# Properties predicted by machine learning for possibly hypothetical materials

crystal  symmetry  theory  electronic permittivity
rhombohedral BaLu4Ni5Se2O22  R-3  ML-HSE06, on the structure from r2SCAN+U  4.44